# Surrogate-model predictions for materials that may not exist (not calculations)

ML-r2SCAN run on Al1 As6 Nd2 (C2/m) finished: resistivity times mean free path along best axis = 21.0 ×10⁻¹⁶ Ω m²
ML-r2SCAN run on Li2 Mn1 S2 Se2 Sn1 (C2), calculated at 300 K finished: median speed (heat carriers) = 1.97 km/s